Estimates for ideal, clean interfaces

[ML-r2SCAN+rVV10] I4/mcm Zr2Ni(110) on top of R-3m TlBiTe2(01-12) (remark: this method failed a lab check: work of separation): work of separation = 2.31 J/m²
[ML-r2SCAN+rVV10] Fm-3m Co(100) on top of Fm-3m Cs2TeBr6(100) (remark: this method failed a lab check: work of separation): work of separation = 0.4 J/m²
[ML-r2SCAN+rVV10] I4/mcm Pt3Ge(101) on top of P63/mmc InGaO3(0001) (remark: this method failed a lab check: work of separation): work of separation = 1.26 J/m²
[ML-r2SCAN+rVV10] Fm-3m Pt(100) on top of Fd-3m LaRh2(110): work of separation = 4.02 J/m²
[ML-r2SCAN+rVV10] Fm-3m Ir(110) on top of P42/mnm MgF2(110) (remark: this method failed a lab check: work of separation): work of separation = 0.7 J/m²
[ML-r2SCAN+rVV10] I4/mcm Zr2Ni(101) on top of I4/mmm Gd2BiO2(103): work of separation = 2.46 J/m²
[ML-r2SCAN+rVV10] Fe(110) on Nb-ended NbB2(0001) (aluminium diboride structure) (remark: this method has passed no lab check, and failed one on pairs that react): work of separation = 5.16 J/m²
[ML-r2SCAN+rVV10] P6/mmm CoSn(0001) on top of Cmcm Pd3S(001): work of separation = 2.66 J/m²
[ML-r2SCAN+rVV10] P21/m NbSe3(10-1) on Fm-3m ThO2(111) (remark: this method failed a lab check: work of separation): work of separation = 0.37 J/m²
[ML-r2SCAN+rVV10] P63/mmc Be(10-10) on top of P4132 Mo3Al2C(100): work of separation = 3.72 J/m²
[ML-r2SCAN+rVV10] C2/c Ba2ZnO3(010) on I-42d AgGaSe2(101): work of separation = 0.66 J/m²
[ML-r2SCAN+rVV10] Cmcm ZrSi(010) on P63mc MgTe(10-10) (remark: this method failed a lab check: work of separation): work of separation = 0.74 J/m²
[ML-r2SCAN+rVV10] Fm-3m Ni(110) on C2/m CuAl(11-2): work of separation = 4.31 J/m²
[ML-r2SCAN+rVV10] Pm-3m LaZn(111) on top of P3112 V6C5(0001): work of separation = 3.25 J/m²
[ML-r2SCAN+rVV10] P63/mmc NiSb(0001) on Fd-3m LaMg2(111): work of separation = 3.09 J/m²
[ML-r2SCAN+rVV10] Ce(111) on C(111) (diamond structure) (remark: this method failed its lab check): work of separation = 2.15 J/m²
[ML-r2SCAN+rVV10] Fd-3m LaPt2(110) on top of Pnma CaTiO3(100) (remark: this method failed a lab check: work of separation): work of separation = 1.79 J/m²
[ML-r2SCAN+rVV10] P63/mmc Tc(0001) on P-6m2 MoP(10-11): work of separation = 4.45 J/m²
[ML-r2SCAN+rVV10] Im-3m Li(100) on Fm-3m NbN(100): work of separation = 1.61 J/m²
[ML-r2SCAN+rVV10] P4/mmm TiAl(110) on top of Fm-3m KBr(100) (remark: this method failed a lab check: work of separation): work of separation = 0.3 J/m²
[ML-r2SCAN+rVV10] Fm-3m Fe3Al(111) on top of Cmcm YGe(001): work of separation = 2.53 J/m²
[ML-r2SCAN+rVV10] Fm-3m Ag(110) on top of P-6m2 MoC(10-10): work of separation = 2.36 J/m²
[ML-r2SCAN+rVV10] Fm-3m LaSb(100) on top of Fm-3m K2Pt(111) (remark: this method failed a lab check: work of separation): work of separation = 0.6 J/m²
[ML-r2SCAN+rVV10] P-31c Ti6O(0001) on top of Fm-3m CeO2(111) (remark: this method failed a lab check: work of separation): work of separation = 3.87 J/m²